Machine-learning estimates for possibly hypothetical materials (not first-principles results)

At the ML-r²SCAN+U level, ordered RbK0.5Li0.5F3 [I4/mmm] shows a heat of formation of -2.5 eV atom⁻¹.

At the ML-DFT-r2SCAN level, Gd3U2Ga3N8 [P4/mmm] shows a heat of formation of -1.2 eV atom⁻¹.

At the ML-DFT-r2SCAN level, Ti15VP6Se8S2 [C2/m] shows a heat of formation of -1.4 eV atom⁻¹.

According to ML-DFT-r2SCAN, V11Sn5 [P-4m2] has a heat of formation of -0.1 eV atom⁻¹.

At the ML-DFT-r2SCAN level, Ba2La3MnCu10Si5 [P4mm] shows a heat of formation of -0.4 eV atom⁻¹.

At the ML-r²SCAN+rVV10 level, NbPd2Te3 [P21/m] shows a heat of formation of -0.5 eV atom⁻¹.

According to ML-DFT-r2SCAN, CoRu5Ir6 [Immm] has a heat of formation of 0.0 eV atom⁻¹.

According to ML-DFT-PBEsol, Th37Si17SnC19 [P3m1] has a heat of formation of -0.5 eV atom⁻¹.

At the ML-DFT-r2SCAN level, Ta5Re2Os8Al5 [I4/mmm] shows a heat of formation of -0.6 eV atom⁻¹.

At the ML-DFT-r2SCAN level, Hf5Hg2B8 [P-3m1] shows a heat of formation of -0.9 eV atom⁻¹.

According to ML-DFT-r2SCAN, Ba3RhC4 [C2/m] has a heat of formation of -0.2 eV atom⁻¹.

At the ML-DFT-r2SCAN level, Ho2Mg4Mn2B4O3 [R-3m] shows a heat of formation of -1.4 eV atom⁻¹.

At the ML-DFT-r2SCAN level, Sc4PtZn2Ga [R-3m] shows a heat of formation of -0.7 eV atom⁻¹.

According to ML-DFT-r2SCAN, Pt2Al3Si [Cmc21] has a heat of formation of -0.8 eV atom⁻¹.

According to ML-DFT-r2SCAN, Ti9Nb6In5C5 [P4/mmm] has a heat of formation of -0.6 eV atom⁻¹.

According to ML-DFT-r2SCAN, Sc5Ni2Au [I4/mcm] has a heat of formation of -0.5 eV atom⁻¹.

According to ML-r²SCAN+rVV10, Sm16WZn7Sb32 [Cm] has a heat of formation of -0.8 eV atom⁻¹.

According to ML-DFT-r2SCAN, SrPtIn3 [Pnma] has a heat of formation of -0.7 eV atom⁻¹.

According to ML-r²SCAN+rVV10, K3Fe2PtAl2H12 [C2/m] has a heat of formation of -0.3 eV atom⁻¹.

At the ML-DFT-r2SCAN level, Ba3Tl2Cr16Te12S16 [P2/c] shows a heat of formation of -1.0 eV atom⁻¹.

According to ML-DFT-r2SCAN, GdGaAl2 [P4/mmm] has a heat of formation of -0.5 eV atom⁻¹.

At the ML-r²SCAN+rVV10 level, Hf2N [P42/mnm] shows a heat of formation of -1.4 eV atom⁻¹.

According to ML-DFT-r2SCAN, Pd3Cu2Au4 [C2/m] has a heat of formation of -0.1 eV atom⁻¹.

At the ML-r²SCAN+rVV10 level, Sb4P3 [Cm] shows a heat of formation of 0.1 eV atom⁻¹.

At the ML-DFT-r2SCAN level, Ba2InCo14Sn10Ge [C2/m] shows a heat of formation of 0.0 eV atom⁻¹.

According to ML-DFT-r2SCAN, MgMnFe4O8 [P21/c] has a heat of formation of -1.9 eV atom⁻¹.

At the ML-DFT-r2SCAN level, Sr6NbO8 [Fm-3m] shows a heat of formation of -2.9 eV atom⁻¹.

At the ML-DFT-HSE06 level, Er2PtO5 [C2/c] shows a heat of formation of -2.6 eV atom⁻¹.

At the ML-DFT-r2SCAN level, TiNi4Sb2 [P42/mnm] shows a heat of formation of -0.2 eV atom⁻¹.

At the ML-DFT-r2SCAN level, Sc5CrNiTe10 [C2/m] shows a heat of formation of -1.1 eV atom⁻¹.

According to ML-DFT-r2SCAN, Hf2PbB [P63/mmc] has a heat of formation of -0.6 eV atom⁻¹.

According to ML-DFT-r2SCAN, LiNdGeO4 [Pbcn] has a heat of formation of -2.7 eV atom⁻¹.